Machine-learning estimates, not calculations

alpha-alumina (R-3c), Be_{Al}–C_{O} by ML-estimated DFT-HSE06 => E_b (> 0 is attractive) for Fermi energy at the conduction band edge -0.69 eV